Predictions of a model fitted to DFT for real and hypothetical materials (not simulated directly)

According to ML-r2SCAN+rVV10, a neutral Se vacancy in Ba3YAsSe3 in I-43m (Se-rich) has a ΔEf of 4.91 eV.
At the ML-HSE06+D3 level, CdZnP4 in Pc shows a predicted band gap Eg of 2.11 eV.
According to ML-r2SCAN, quasi-harmonic to first order, Be19Zr2C9 in P6_3mc has a r²SCAN orientation-averaged coefficient of linear thermal expansion at 300 K of 7.2 10⁻⁶/K.
At the ML-DFT (r2SCAN) level, amorphous GeAsTeSe (atomic ratio Ge:As:Te:Se = 22:14:46:18) (remark: a learned potential made the glass) shows a dielectric constant κ (static) of 18.8.